Crystal	Space group	System	Method	Surface energy per unit area [J/m^2]
(213̄0)-oriented hexagonal intermetallic MgW₂ surface	P6₃/mmc	-	ML-r2SCAN	2.4
orthorhombic Ga₂Ge₇ (gallium germanide)	Pmna	(110) surface plane	ML-r2SCAN	0.9
(110)-oriented orthorhombic intermetallic GaFe surface	Cmmm	-	ML-r2SCAN	1.4
ZrMo4Si2	Cmmm	(001) surface	ML-r2SCAN	2.6